Properties predicted by machine learning (not first-principles results)

ML-DFT-r2SCAN predicts that MnCrNbO4 (space group P-6) (at a temperature of 300 K) has a phonon thermal conductivity of the isotopically pure crystal of 9.5 W m⁻¹ K⁻¹.
ML-DFT-r2SCAN predicts that FeAs4 (space group C2/m) has an isotopically pure average lattice thermal conductivity at 300 K (r2SCAN, BTE) of 26.5 W m⁻¹ K⁻¹.
ML-r2SCAN+rVV10 predicts that K3Y2Sn12SbS30 (space group C2/m) (at a temperature of 300 K) has a phonon thermal conductivity of the isotopically pure crystal of 1.37 W m⁻¹ K⁻¹.
ML-DFT-r2SCAN gives CuSc3O5 (space group C2/c) (at 300 K) a phonon thermal conductivity of the isotopically pure crystal of 6.7 W m⁻¹ K⁻¹.
ML-DFT-r2SCAN predicts that LiYSnO4 (space group P21/c) (at a temperature of 300 K) has a phonon thermal conductivity of the isotopically pure crystal of 5.5 W m⁻¹ K⁻¹.
ML-r2SCAN+rVV10 gives K3CrS3 (space group P213) (at a temperature of 300 K) a phonon thermal conductivity of the isotopically pure crystal of 0.79 W m⁻¹ K⁻¹.
ML-DFT-r2SCAN gives KBaSnNbO6 (space group F-43m) (temperature: 300) an isotopically pure average lattice thermal conductivity at 300 K (r2SCAN, BTE) of 9.8 W m⁻¹ K⁻¹.
ML-DFT-r2SCAN predicts that Ca3YAs3 (space group P21/c) (at 300 K) has a phonon thermal conductivity of the isotopically pure crystal of 1.30 W m⁻¹ K⁻¹.
ML-DFT-r2SCAN gives Mg4SnSi (space group R-3m) (at 300 K) a phonon thermal conductivity of the isotopically pure crystal of 5.9 W m⁻¹ K⁻¹.
ML-r2SCAN+rVV10 gives CaMnHf2Se6 (space group C2) (at a temperature of 300 K) a phonon thermal conductivity of the isotopically pure crystal of 1.66 W m⁻¹ K⁻¹.
ML-DFT-r2SCAN predicts that CuAlF6 (space group R-3) (at a temperature of 300 K) has a phonon thermal conductivity of the isotopically pure crystal of 16.7 W m⁻¹ K⁻¹.
ML-DFT-r2SCAN gives C14H18O10S2 (space group P-1) an isotopically pure average lattice thermal conductivity at 300 K (r2SCAN, BTE) of 1.46 W m⁻¹ K⁻¹.